Properties predicted by machine learning.

| Compound | Method | E_c − E_F at the interface [eV] |
|---|---|---|
| silver(111)/beryllium oxide (11−20) | ML-r2SCAN+rVV10 with HSE06 band edges | 4.98 |
| chromium(110)/ceria(111) | ML-r2SCAN+rVV10 with HSE06 band edges | 0.61 |
| NiAl(110) on InTaO4(010) (wolframite structure) | ML-r2SCAN+rVV10 with HSE06 band edges | 1.46 |
| Sn(100) on Al2SiO5(001) (andalusite structure) | ML-r2SCAN+rVV10 with HSE06 band edges | 3.49 |
| nickel(111)/zinc oxide (10−10) | ML-r2SCAN+rVV10 with HSE06 band edges | 0.28 |
| tantalum(110)/sodium chloride (110) | ML-r2SCAN+rVV10 with HSE06 band edges | 1.73 |
| vanadium(110)/potassium tantalate (110) | ML-r2SCAN+rVV10 with HSE06 band edges | -0.35 |
| lead(111)/zinc oxide (11−20) | ML-r2SCAN+rVV10 with HSE06 band edges | -0.06 |
| Mg(0001) on Zr-ended CaZrO3(010) (orthorhombic perovskite structure) | ML-r2SCAN+rVV10 with HSE06 band edges | 1.20 |
| molybdenum(110)/potassium magnesium fluoride (110) | ML-r2SCAN+rVV10 with HSE06 band edges | 3.10 |
| Ni(111) on LaAlO3(11−20) (rhombohedral perovskite structure) | ML-r2SCAN+rVV10 with HSE06 band edges | 1.67 |
| Cu3Au(111) on PbWO4(001) (scheelite structure) | ML-r2SCAN+rVV10 with HSE06 band edges | 1.45 |
| palladium(111)/rutile-structured titanium dioxide (110) | ML-r2SCAN+rVV10 with HSE06 band edges | 0.70 |
| rhenium(0001)/BaO-ended barium zirconate (001) | ML-r2SCAN+rVV10 with HSE06 band edges | 1.52 |
| ruthenium(0001)/barium fluoride (110) | ML-r2SCAN+rVV10 with HSE06 band edges | 3.65 |
| Cu3Au(111)/sodium chloride (001) | ML-r2SCAN+rVV10 with HSE06 band edges | 3.18 |
| Cu(111) on Hf-ended SrHfO3(010) (orthorhombic perovskite structure) | ML-r2SCAN+rVV10 with HSE06 band edges | 2.58 |
| bismuth(0001)/Ca-ended calcium stannate (010) | ML-r2SCAN+rVV10 with HSE06 band edges | 1.36 |
| titanium(0001)/magnesium fluoride (110) | ML-r2SCAN+rVV10 with HSE06 band edges | 2.40 |
| iridium(111)/β-gallia-structured gallium oxide (100) | ML-r2SCAN+rVV10 with HSE06 band edges | 0.96 |
| indium(101)/quartz-structured germanium dioxide (0001) | ML-r2SCAN+rVV10 with HSE06 band edges | 0.19 |
| palladium(001)/beryllium oxide (11−20) | ML-r2SCAN+rVV10 with HSE06 band edges | 5.65 |
| zinc(0001)/magnesium carbonate (10−14) | ML-r2SCAN+rVV10 with HSE06 band edges | 2.54 |
| rhenium(0001)/tetragonal zirconia-structured hafnium oxide (001) | ML-r2SCAN+rVV10 with HSE06 band edges | 2.01 |